Estimated by a model fitted to DFT

Task: estimate the ML-estimated r²SCAN+rVV10 result for cubic DyH₂ (111) on rosiaite-type PbSb₂O₆ (112̄0) (remark: this method failed a lab check: work of separation).
Answer: work of separation 2.87 J/m²

Q: What does ML-estimated r²SCAN+rVV10 give for Heusler Co₂MnGe (111) on tetragonal TlInTe₂ (110) (remark: this method failed a lab check: work of separation)?
A: The work of separation is 2.08 J/m².

Q: What does ML-estimated r²SCAN+rVV10 give for P42/n Zr3Si(110) on Pnma Cr3C2(001)?
A: The work of separation is 4.19 J/m².

Q: What does ML-estimated r²SCAN+rVV10 give for I4/mmm NbPd3(101) on Fm-3m Li2S(110) (remark: this method failed a lab check: work of separation)?
A: The work of separation is 1.39 J/m².

Q: What does ML-estimated r²SCAN+rVV10 give for the Al (111)–lithium niobate-type LiTaO₃ (112̄0) interface (remark: this method failed a lab check: a work of adhesion's change between two substrates)?
A: The work of separation is 1.39 J/m².

Q: What does ML-estimated r²SCAN+rVV10 give for B2 HoRh (110) on tetragonal Hf₃Te₂ (001)?
A: The work of separation is 1.13 J/m².

Q: What does ML-estimated r²SCAN+rVV10 give for tetragonal ScPO₄ (110) on α-Cr₂O₃ (011̄2)?
A: The work of separation is 0.76 J/m².

Task: estimate the ML-estimated r²SCAN+rVV10 result for hexagonal SrPd₅ (101̄0) on CaCu5-type ThIr₅ (0001).
Answer: work of separation 4.23 J/m²